Estimates, from a fitted model

IIRC the ML-estimated C11 of GdSb12Ru4 [Im-3] is around 173 GPa.
IIRC the ML-estimated C11 of Y2Os2O7 [Fd-3m] is around 480 GPa.